Crystal & Space group & Case & Functional & IP [eV] \\
\hline
InCa2VO6 & Pnma & (100) surface, from the bulk band edges & ML-DFT (r2SCAN) & 6.8 \\